Rough figures, taken from calculations and perturbed at random

compound  space group  system  functional  remark  result
θ-Al2O3  -  Mg on Al's site next to Si on Al's site  approximate HSE06  -  binding energy of the complex formed via Mg_Al(0) + Si_Al(+1) → Mg_Al–Si_Al(+1) -0.04 eV
wurtzite ZnO  -  nearest-neighbour configuration of Ag occupying one Zn site and the Ga_Zn substitutional defect  approximate HSE06  -  neutral complex dissociation energy 1.88 eV
rutile GeO2  -  complex of Sb at a Ge site and a missing Ge atom  approximate HSE06  the host may rearrange around Sb_Ge–v_Ge(0); v_Ge(0) can rearrange into a lower defect; the host may rearrange around v_Ge(0); v_Ge can rearrange into a lower defect  neutral-state association energy 3.31 eV
bulk 2H-WS2  -  Cl_S-V_S complex  approximate HSE06  -  charge-conserving binding energy for Cl_S(+1) + v_S(0) → Cl_S–v_S(+1) 0.08 eV
bulk hexagonal BN  -  aluminum in place of one boron atom paired with a beryllium atom occupying a boron site  approximate HSE06  -  E_B (neutral) 0.74 eV
InGaZnO4  P2/m  nearest-neighbor pair of hafnium in place of one indium atom and substitutional aluminum on the gallium sublattice, an ordered alloy  approximate HSE06  -  binding energy (attraction positive) for Al_Ga(0) + Hf_In(+1) → Al_Ga–Hf_In(+1) -0.01 eV
c-Si  -  Sn_Si-N_i pair  approximate HSE06  -  binding energy evaluated at mid-gap 0.29 eV
3C-SiC  -  B on the C site paired with O at a C site  approximate HSE06  -  binding energy (positive if they attract) (between neutral defects) 2.42 eV